formula & symmetry & case & functional & remark & result \\
\hline
monoclinic Cs$_{5}$BiMo$_{4}$O$_{16}$ & C2/c & H at an interstitial site (H$_{\mathrm{i}}$), in the growth environment that most promotes this defect & ML-r2SCAN with HSE06 band edges & further charges may be stable & formation energy with the Fermi level at midgap 0.34 eV \\
monoclinic Al$_{2}$MnF$_{6}$ & P2$_{1}$/c & - & ML-r2SCAN+U & - & m$_{h}$* 10.7 m0 \\
MoNi$_{3}$/c-BN(001) Schottky contact & - & - & ML-r²SCAN & - & interfacial energy 4.19 J/m² \\
Rh(Na) alloy at 600 K & - & - & ML-r²SCAN & - & grain-boundary segregation free energy ΔG$_{seg}$ -0.75 eV \\
AlSi3N5 & P21/m & - & ML-r²SCAN & - & static ε$_{r}$ 7.8 \\
Gd2Al2Ni & Immm & - & ML-r²SCAN & - & predicted E$_{g}$ 0.00 eV \\
(1$\bar{1}$0) triclinic HfAlNiBO$_{6}$ surface & P$\bar{1}$ & - & ML-r2SCAN+U & - & ionisation energy 6.46 eV \\
Ir(111)/ZnTiO$_{3}$(10$\bar{1}$4) interface & - & - & ML-r2SCAN+rVV10 with HSE06 band edges & - & electron injection barrier 1.84 eV \\
monoclinic Ba$_{5}$Bi$_{20}$Ir$_{2}$Pt$_{10}$Rh$_{3}$ & Cm & - & ML-r²SCAN & - & bulk modulus 77 GPa \\
amorphous Si$_{0.79}$Al$_{0.14}$Ti$_{0.07}$O$_{1.93}$ & - & - & ML-HSE & a learned potential made the glass & predicted band gap (tail states included) 4.86 eV \\
FeGe/Si(111) Schottky contact & - & - & ML-r2SCAN with HSE06 band edges & this method failed a lab check & electron injection barrier 0.44 eV \\
amorphous Hf46Al28Zr26 oxide & - & - & ML-r2SCAN+rVV10 & a learned potential made the glass & Young's modulus (Y) 148 GPa \\
Ca(ClO4)2·2H2O & C2/m & (100) surface, from the bulk band edges & ML-HSE & - & ionisation energy 9.27 eV \\
(100) monoclinic Rb$_{3}$U$_{2}$PuS$_{6}$ surface & C2/m & - & ML-r2SCAN+rVV10 & - & surface energy γ 0.53 J/m² \\
orthorhombic K$_{2}$Ta$_{2}$O$_{7}$ & Imma & - & ML-r²SCAN & - & predicted E$_{g}$ 2.24 eV \\
LuB$_{2}$/InAs(001) Schottky contact & - & - & ML-r²SCAN & - & interfacial energy 0.76 J/m² \\
orthorhombic Ca$_{3}$Zn$_{4}$Sn$_{4}$Pd$_{8}$N$_{3}$ & Immm & - & ML-GGA-PBEsol & - & predicted E$_{g}$ 0.00 eV \\
triclinic Li$_{3}$Y$_{2}$Al$_{3}$Zn$_{8}$S$_{17}$ & P$\bar{1}$ & temperature: 300 & ML-r²SCAN & - & isotropic average of the lattice thermal conductivity tensor at 300 K without isotopic disorder (phonon Boltzmann equation, r2SCAN meta-GGA) 3.16 W/m·K \\
anti-PbCl2-type Cs$_{2}$S(100) covered by tetragonal MoSi$_{2}$(001) & - & - & ML-r2SCAN+rVV10 with HSE06 band edges & this method failed a lab check & electron injection barrier 2.85 eV \\
(010) monoclinic InSbSe surface & Pm & - & ML-RPBE & - & RPBE adsorption energy of S 0.13 eV \\
bilayer Mg(OH)$_{2}$ & - & - & ML-r2SCAN+rVV10 & this method failed a lab check & work of separation W$_{sep}$ 0.553 J/m² \\
amorphous Se$_{0.63}$Sc$_{0.37}$ & - & - & ML-r2SCAN with HSE06's shift & a learned potential made the glass; this method failed a lab check & predicted optical band gap E$_{g}$ from the Tauc plot 2.27 eV \\
P4/nmm Bi2OS2(001) on Fm-3m K2Te(111) & - & - & ML-r2SCAN+rVV10 & this method failed a lab check & W$_{sep}$ 0.27 J/m² \\
cubic Pr$_{3}$Al$_{2}$B$_{3}$O$_{12}$ & Ia$\bar{3}$d & - & ML-r²SCAN & - & bulk modulus 195 GPa \\
(111) tetragonal LaAu$_{6}$Al surface & P4/mmm & - & ML-r²SCAN & - & vacuum work function 4.21 eV \\
monoclinic Cs$_{2}$TeI$_{4}$Cl$_{2}$ & C2/m & - & ML-HSE & - & predicted E$_{g}$ 2.21 eV \\
tetragonal Cr$_{6}$CuPtN$_{2}$ & P$\bar{4}$m2 & neutral N vacancy (V$_{\mathrm{N}}$), N-rich & ML-r²SCAN & - & ΔE$_{f}$ 2.56 eV \\
amorphous Al$_{0.44}$Si$_{0.42}$Ti$_{0.14}$O$_{1.78}$ & - & - & ML-r2SCAN+rVV10 & a learned potential made the glass & density 2.77 g/cm3 \\
K2FeNp3O12 & P-1 & - & ML-PBEsol+U & without LO-TO splitting & highest phonon wavenumber at q = 0 (without LO–TO splitting) 823 cm-1 \\
monoclinic Ca$_{3}$Ti$_{8}$InN$_{12}$ & C2/m & - & ML-GGA-PBEsol & - & ρ(300 K) 78 μΩ·cm \\
orthorhombic Hf$_{2}$Mg$_{6}$MnGa$_{4}$Cu$_{2}$ & Amm2 & - & ML-r²SCAN & - & formation energy -0.22 eV/atom \\
rhombohedral Mg$_{4}$Nb$_{2}$UO$_{12}$ & R$\bar{3}$ & - & ML-r²SCAN & - & high-frequency dielectric constant ε$_{∞}$ 4.50 \\